Estimated by a model fitted to DFT

When Mo3B2(100) deposited on Ca4Al6O13(100) is calculated with ML-estimated r2SCAN+rVV10 (remark: this method failed a lab check: work of separation), the ideal work of separation is 1.6 J m⁻².
When P63/mmc PdTe(10-10) on Pm-3n V3Ge(110) is calculated with ML-estimated r2SCAN+rVV10, the ideal work of separation is 3.7 J m⁻².
We ran ML-estimated r2SCAN+rVV10 on CaHBr(001) deposited on Cu2ZnGeTe4(001) and found that its ideal work of separation is 0.22 J m⁻².
When Fm-3m NaF(100) on Pnma SrIn2O4(001) is calculated with ML-estimated r2SCAN+rVV10, the ideal work of separation is 0.84 J m⁻².
When Rb2O(110) deposited on SiO2(100) (P41212) is calculated with ML-estimated r2SCAN+rVV10, the ideal work of separation is 3.57 J m⁻².
We ran ML-estimated r2SCAN+rVV10 on Ru(10-10) deposited on Be(0001) and found that its ideal work of separation is 4.61 J m⁻².
We ran ML-estimated r2SCAN+rVV10 on La(001) on HfO2(210) (polar orthorhombic hafnia structure) (remark: this method failed a lab check: a work of adhesion's change between two substrates) and found that its ideal work of separation is 1.74 J m⁻².
We ran ML-estimated r2SCAN+rVV10 on V2AlC(0001) deposited on ZnO(11-20) (remark: this method failed a lab check: work of separation) and found that its ideal work of separation is 3.98 J m⁻².
We ran ML-estimated r2SCAN+rVV10 on I4/m Ta4N5(001) on Pn-3m SiC2N4(100) (remark: this method failed a lab check: work of separation) and found that its ideal work of separation is 2.03 J m⁻².
We ran ML-estimated r2SCAN+rVV10 on SrF2(110) deposited on Sc4C3(110) and found that its ideal work of separation is 1.03 J m⁻².
We ran ML-estimated r2SCAN+rVV10 on BaAl2O4(0001) deposited on SnO(001) and found that its ideal work of separation is 0.44 J m⁻².
When SrMg(100) deposited on Pt(100) is calculated with ML-estimated r2SCAN+rVV10, the ideal work of separation is 4.37 J m⁻².